Estimated by a model fitted to DFT

Crystal, Symmetry, Case, Method, Remark, Result
4H-SiC, P63mc, 1NN complex of the Sb-on-Si substitution with Cl occupying one Si site, ML-predicted HSE06, -, binding energy (positive if they attract) (between neutral defects) 1.4 eV
"crystalline InGaZnO4, with Ga and Zn ordered in rows", -, Y_Ga-Y_Zn complex, ML-estimated HSE06, -, neutral binding energy 0.09 eV
BN, -, "Br on interstitial sites with charge +1, zinc-blende", surrogate HSE06, -, rate-limiting migration barrier 2.71 eV
zinc-blende InP, F-43m, As on In's site next to S on P's site, surrogate HSE06, -, binding energy for E_F pinned at mid-gap 0.48 eV
wurtzite ZnO, -, F interstitial and an extra N atom between lattice sites on neighbouring sites, estimated HSE06, -, binding energy (positive if they attract) (Fermi level at the valence band's top) 1.25 eV
α-Al2O3, -, vacant oxygen site beside substitutional tantalum on the aluminum sublattice, ML-estimated HSE06, -, binding energy (positive if they attract) (Ta_Al(-2) + v_O(0) → Ta_Al–v_O(-2)) 3 eV
bulk 2H-WSe2, -, B_W-Ga_Se pair, ML-predicted HSE06, shallow levels aren't counted, "-1/-2 level, VBM-referenced 0.91 eV"
CoSi2, Fm-3m, "Ru substituting Si and migrating via a Si vacancy, fluorite-type", ML-estimated r2SCAN, -, diffusion barrier 2.03 eV
fluorite CaF2, -, complex of substitutional gallium on the fluorine sublattice and a Na_Ca substitution, surrogate HSE06, shallow levels aren't counted, -1/-2 ionization level above the VBM 6.26 eV
rock-salt MgO, -, N on O's site next to Re on Mg's site, ML-estimated HSE06, -, pair binding energy (N_O(-1) + Re_Mg(+1) → N_O–Re_Mg(0)) 1.43 eV
GaN, P63mc, "Sn on interstitial sites [0], wurtzite", ML-HSE06, -, rate-limiting migration barrier 1.45 eV
monoclinic HfO2, -, complex of the Ba-on-Hf substitution and the Ni interstitial at nearest-neighbour separation, ML-HSE06, shallow levels aren't counted, transition level above valence band (0/-1) 2.8 eV